ML estimates for materials that may not exist (not first-principles results)

We ran ML-r2SCAN+rVV10 on Si/Ca site exchange in AlCa$_{3}$S$_{8}$ScSi in P2$_{1}$/m, No. 11 (charge: 0) and found that its energy to exchange two nearby atoms is 2.83 eV.
We ran ML-r2SCAN+U on As and Cr on each other's sites in BaCr2(AsO4)2 in R-3 (charge: 0) and found that its energy to exchange two nearby atoms is 3.06 eV.
We ran ML-DFT (r2SCAN) on Cd/In site exchange in Au$_{9}$CdIn$_{2}$Ir$_{2}$Mg$_{5}$ in Cm, No. 8 (charge: 0) and found that its energy to exchange two nearby atoms is -0.21 eV.
We ran ML-DFT (r2SCAN) on H/La site exchange in HLaO$_{4}$Ti in P4/nmm, No. 129 (charge: 0) and found that its energy to exchange two nearby atoms is 4.37 eV.
We ran ML-DFT (r2SCAN) on Nb and Al on each other's sites in NbPt9Al2 in P4/mmm (charge: 0) and found that its energy to exchange two nearby atoms is 0.19 eV.
When La/Pt site exchange in La$_{3}$PtRh$_{2}$ in P6$_{3}$/mmc, No. 194 (charge: 0) is calculated with ML-DFT (r2SCAN), the energy to exchange two nearby atoms is 3.36 eV.
We ran ML-DFT (r2SCAN) on As and Ru on each other's sites in As2RuO6 in C2/c (charge: 0) and found that its energy to exchange two nearby atoms is 2.22 eV.
We ran ML-DFT (r2SCAN) on C/Ta site exchange in CTa$_{2}$ in P4$_{2}$/mnm, No. 136 (charge: 0) and found that its energy to exchange two nearby atoms is 13.11 eV.